Machine-learning estimates, not calculations

| formula | symmetry | system | functional | result |
|---|---|---|---|---|
| GaP | - | vacancy–manganese complex (V_{P}–Mn_{i}) | ML-predicted HSE06 | E_bind for V_{P}• + Mn_{i}× -> (V_{P}–Mn_{i})• (> 0 is attractive) 1.84 eV |
| anatase TiO2 | #141 | silicon–cobalt complex (Si_{Ti}–Co_{i}) | surrogate HSE06 | E_bind for Fermi level at the host's own trapped hole's level (> 0 is attractive) 0.33 eV |
| BN | #216 | scandium–silicon complex (Sc_{B}–Si_{N}) | ML-predicted HSE06 | E_bind for E_F at the CBM (> 0 is attractive) -0.41 eV |
| ordered Hf0.5Zr0.5O2 | #7 | carbon–iron complex (C_{Hf}–Fe_{i}), ordered alloy phase | ML-HSE06 | E_bind for C_{Hf}′′′′ + Fe_{i}′′ -> (C_{Hf}–Fe_{i})′′′′′′ (> 0 is attractive) 1.74 eV |
| hexagonal La2O3 | P-3m1 | W on La's site next to interstitial Cu | ML-predicted HSE06 | E_bind for W_{La}•• + Cu_{i}• -> (W_{La}–Cu_{i})••• (> 0 is attractive) 0.44 eV |
| zinc-blende InP | F-43m | As on In's site next to Ga on P's site | ML-estimated HSE06 | E_bind for E_F at midgap (> 0 is attractive) 1.69 eV |
| HfO2 | #29 | hafnium–vacancy complex (Hf_{O}–V_{Hf}) | surrogate HSE06 | E_bind for Hf_{O}•• + V_{Hf}′′′′ -> (Hf_{O}–V_{Hf})′′ (> 0 is attractive) 4.12 eV |
| bixbyite In2O3 | #206 | tantalum–beryllium complex (Ta_{In}–Be_{i}) | surrogate HSE06 | E_bind for Ta_{In}•• + Be_{i}•• + e⁻ -> (Ta_{In}–Be_{i})••• (> 0 is attractive) -1 eV |
| alpha-quartz SiO2 | P3221 | Nb on Si's site next to interstitial Li | ML-predicted HSE06 | E_bind for Nb_{Si}• + Li_{i}• -> (Nb_{Si}–Li_{i})•• (> 0 is attractive) -0.93 eV |
| ZnO | - | hafnium–chlorine complex (Hf_{Zn}–Cl_{i}) | ML-predicted HSE06 | E_bind for E_F at the CBM (> 0 is attractive) -0.74 eV |
| 2H-MoS2 | #194 | sodium–beryllium complex (Na_{Mo}–Be_{i}) | ML-HSE06 | E_bind for E_F at the CBM (> 0 is attractive) 2.23 eV |
| GaN | - | lanthanum substituting for gallium next to vanadium in an interstitial position | estimated HSE06 | E_bind for La_{Ga}× + vanadium_{i}• -> (La_{Ga}–vanadium_{i})• (> 0 is attractive) 0.41 eV |
| Si | - | tellurium–titanium complex (Te_{Si}–Ti_{Si}) | ML-predicted HSE06 | E_bind for neutral defects (> 0 is attractive) 0.7 eV |
| HfSiO4 | I41/amd | Si on Hf's site next to interstitial vanadium (V, which isn't a vacancy) | ML-estimated HSE06 | E_bind for E_F at the CBM (> 0 is attractive) 0.66 eV |
| CuAu-I ordered InGaAs2 | P-4m2 | K on In's site next to Ta on Ga's site, an ordered alloy | ML-estimated HSE06 | E_bind for E_F at midgap (> 0 is attractive) 1 eV |
| sinoite (Si2N2O) | - | tungsten–vacancy complex (W_{Si}–V_{N}) | ML-estimated HSE06 | E_bind for W_{Si}′ + V_{N}′ -> (W_{Si}–V_{N})′′ (> 0 is attractive) 1.99 eV |